# Estimates from a network trained on simulations for materials that may not exist (not calculations)

According to ML-r2SCAN, a neutral Ge vacancy in TlGeSe3 (P31) (Ge-rich) has a defect formation energy of 1.74 eV. At the ML-r2SCAN+rVV10 level, Al2SnSe (I-42d) (at 300 K) shows an isotopically pure lattice thermal conductivity of 12.9 W/(m K). According to ML-r2SCAN, Fe77B10Nb13 amorphous alloy (remark: a learned potential made the glass) has a density of 7.72 g/cm³. According to ML-r2SCAN, I in Ag at 650 K has a free energy of segregation to grain boundaries of -0.62 eV. According to ML-r2SCAN, a dilute Ca dopant in Zr (zirconium) (P63/mmc) has a heat of solution from its element of 1.10 eV. According to ML-r2SCAN, Ru3Ir/a-ZrO2 (remark: a learned potential made the glass) has a unrelaxed work of separation of 2.13 J/m². According to an ML model of the study of adsorption in HSE06 (starting from r2SCAN's structures), a (104)-oriented Al5La4Sr surface (P4/mmm) has an adsorption energy of S by HSE06 of -2.99 eV. At the ML-r2SCAN on a learned potential's paths level, v_As migration in As3Cu9InO30P3Sc2 (P-1) (ion charge: 2, path: the easiest) shows a migration barrier of 2.18 eV. At the ML-r2SCAN+rVV10 level, amorphous In74Al14Zr12 oxide (remark: a learned potential made the glass) shows a Young's modulus of 114 GPa. At the ML-r2SCAN level, La4OsRh (F-43m) shows a shear modulus of 15.8 GPa. At the ML-r2SCAN+rVV10 level, Ag2CsS4Ta (C2) shows a hole mass of 1.03 m_e. According to ML-r2SCAN+rVV10, Ir8Sb3Y6Zn6 (P41212) has an estimated band gap of 0.00 eV. According to ML-r2SCAN+rVV10, a film of CoPt(001) on Bi2MoO6(100) (remark: this method failed a lab check) has a work of separation of 1.95 J/m². At the ML-r2SCANh level, La3SbO7 (P-1) (remark: without LO-TO splitting) shows a top optical phonon of 720 cm⁻¹. According to ML-HSE06, Eu2N4OSiTh (I4/mcm) has an estimated band gap of 0.92 eV. At the ML-r2SCAN level, a dilute Se dopant in face-centered cubic elemental rhodium shows a heat of solution from its element of 1.02 eV.